Estimates from a network trained on simulations (not first-principles results).

ML-r²SCAN+rVV10 run on Bi2 O5 Zr1 (space group P1) finished: electron effective mass m* = 0.6 m_0
ML-r²SCAN+U run on Mn1 O6 Po1 Sb1 (space group Cc) finished: electron effective mass m* = 2.1 m_0
ML-r²SCAN+rVV10 run on KAuAsS3 (space group C2/m) finished: electron effective mass m* = 0.4 m_0
ML-r²SCAN+rVV10 run on As4 Ba4 Si1 (space group P-43n) finished: electron effective mass m* = 1.5 m_0
ML-r2SCAN meta-GGA run on Al1 Au1 S3 Se1 (space group P2_1/m) finished: electron effective mass m* = 0.4 m_0
ML-r2SCAN meta-GGA run on Ga5 Lu3 O12 (space group Ia-3d) finished: electron effective mass m* = 0.3 m_0
ML-r2SCAN meta-GGA run on O8 Ra2 Zr3 (space group Cc) finished: electron effective mass m* = 1.4 m_0
ML-r²SCAN+rVV10 run on C14H18ClNO2 (space group P-1) finished: electron effective mass m* = 7 m_0
ML-r2SCAN meta-GGA run on Gd3La13O24 (space group C2) finished: electron effective mass m* = 0.7 m_0
ML-r²SCAN+U run on F5 Ni1 Ru1 (space group C2/c) finished: electron effective mass m* = 13 m_0
ML-r2SCAN meta-GGA run on Sr4UInS6O4 (space group P1) finished: electron effective mass m* = 12 m_0
ML-r2SCAN meta-GGA run on C10H9BrN4OS (space group P-1) finished: electron effective mass m* = 6 m_0
ML-r²SCAN+U run on Sr3CaSi8P4O28 (space group P-1) finished: electron effective mass m* = 0.7 m_0
ML-r2SCAN meta-GGA run on Ge1 O8 Sr6 (space group Fm-3m) finished: electron effective mass m* = 0.4 m_0
ML-r²SCAN+rVV10 run on Cl4 I2 Pd1 Rb2 (space group C2/m) finished: electron effective mass m* = 0.5 m_0
ML-r²SCAN+rVV10 run on Se11H10N2O (space group P4mm) finished: electron effective mass m* = 0.9 m_0
ML-r²SCAN+rVV10 run on B1 Cl2 H8 O2 Si10 (space group P-1) finished: electron effective mass m* = 1.4 m_0
ML-r²SCAN+U run on F4 Mn1 Tl1 (space group C2/c) finished: electron effective mass m* = 5 m_0
ML-r²SCAN+rVV10 run on Br6 Rb3 Rh1 (space group Cm) finished: electron effective mass m* = 1.7 m_0
ML-r²SCAN+rVV10 run on Sc2CdSe4 (space group Pnma) finished: electron effective mass m* = 0.9 m_0
ML-r2SCAN meta-GGA run on Mg2 N3 V1 (space group C2/m) finished: electron effective mass m* = 0.8 m_0
ML-r²SCAN+rVV10 run on At1 Br2 Sb1 (space group C2/m) finished: electron effective mass m* = 0.4 m_0
ML-r²SCAN+U+rVV10 run on Cl13 Cs2 Mg1 Ti2 V1 (space group P31c) finished: electron effective mass m* = 14 m_0
ML-r²SCAN+rVV10 run on C10H10AtFN2OS (space group P-1) finished: electron effective mass m* = 5 m_0
ML-r2SCAN meta-GGA run on Al2 Ca6 Mg5 O36 Zr11 (space group P1) finished: electron effective mass m* = 5 m_0
ML-r2SCAN meta-GGA run on AuGeNbO5 (space group P3) finished: electron effective mass m* = 0.8 m_0
ML-r2SCAN meta-GGA run on Gd6ZrGe2O15 (space group C2) finished: electron effective mass m* = 0.7 m_0
ML-r2SCAN meta-GGA run on H1 Na6 Np3 S12 Ta1 (space group Pnma) finished: electron effective mass m* = 10 m_0
ML-r²SCAN+rVV10 run on I1 Np1 S2 (space group Immm) finished: electron effective mass m* = 6 m_0
ML-r²SCAN+rVV10 run on Be17 Ge17 H32 O6 (space group Cm) finished: electron effective mass m* = 0.6 m_0
ML-r2SCAN meta-GGA run on Cl1 S1 Y1 (space group P-1) finished: electron effective mass m* = 1.2 m_0
ML-r²SCAN+rVV10 run on C16H18ClN3O2 (space group P-1) finished: electron effective mass m* = 8 m_0